Surrogate-model predictions

ML-HSE06 predicts that a Cu_i interstitial paired with an extra, interstitial Fe atom in alpha-quartz SiO2 (remark: shallow levels aren't counted) has a +2/+1 level, VBM-referenced of 2.98 eV.

surrogate HSE06 predicts that Nb at a W site next to Y substituting for W in bulk 2H-WS2 (remark: shallow levels aren't counted) has a (-1/-2) level measured from the valence band maximum of 0.81 eV.

ML-estimated HSE06 predicts that the C vacancy in the first coordination shell of the Br_C substitutional defect in 3C-SiC (remark: shallow levels aren't counted) has a E(+3/+2) − E_VBM of 1.08 eV.

ML-estimated HSE06 predicts that interstitial Cr immediately neighbouring a single Ge atom replacing C in cubic diamond (C) (remark: shallow levels aren't counted) has a ε(+1/0) − E_V of 3.57 eV.

surrogate HSE06 gives Sn on In's site next to interstitial N in bixbyite In2O3 (remark: shallow levels aren't counted) a +3/+2 charge-state transition energy above the VBM of 0.91 eV.

surrogate HSE06 predicts that C at an O site paired with W substituting for Hf in monoclinic HfO2 (remark: shallow levels aren't counted) has a +8/+6 level relative to the VBM of 1.33 eV.

surrogate HSE06 gives Nb on the Al sublattice paired with a single Re atom replacing Al at nearest-neighbour distance in sapphire (Al2O3) (remark: shallow levels aren't counted) a ε(-2/-3) referenced to the valence band edge of 7.79 eV.